Surrogate-model predictions

| Compound | Space group | Case | Method | Remark | Result |
|---|---|---|---|---|---|
| monoclinic HfO2 | P21/c | complex of a Li_Hf substitution and an O_i interstitial | ML-predicted HSE06 | shallow levels aren't counted | 0/-1 thermodynamic level below the CBM 4.37 eV |
| HfZrO4 | Pc | nearest-neighbor pair of a Sb_Hf substitution and Al on the Zr site, an ordered alloy | estimated HSE06 | - | binding energy of the +2 complex 0.1 eV |
| 4H-SiC | - | F on C's site next to Sn on C's site | ML-estimated HSE06 | shallow levels aren't counted | location of ε(0/-1) above the valence band edge 2.84 eV |
| theta-Al2O3 | C2/m | interstitial Cl paired with a single Cu interstitial at nearest-neighbour distance | ML-HSE06 | - | pair binding energy for a Fermi level at the valence band's top -1.32 eV |